Learned estimates of DFT results for known or invented materials.

According to ML-r2SCAN, the (110) surface of Er4AlS2 in Cmcm has a surface energy of 1.1 J/m².
At the ML-r2SCAN level, the (11-20) surface plane of MnRu2W6 in P-3m1 shows a surface energy of 3.1 J/m².